Surrogate-model predictions for known or invented materials.

compound  space group  functional  remark  result
SrSb2O8  Pnn2, no. 34  ML-r²SCAN+rVV10 and HSE06  -  ε_∞ 3.14
Rh14Pt7Pd15La18  Cmmm, no. 65  ML-DFT-r2SCAN  -  unscreened plasma frequency 2.39 eV
AuLaSi3(112) surface  I4mm, no. 107  ML-RPBE  -  E_ads(C) from RPBE 2.91 eV
Ag0.5K0.5NbO3/KNb0.25Ta0.75O3 interface, (001) orientation, at the in-plane lattice constant of NdScO3  -  an ML model of a dielectric-dependent hybrid with spin–orbit coupling  this method failed a lab check  valence band step from KTa0.75Nb0.25O3 to K0.5Ag0.5NbO3 0.38 eV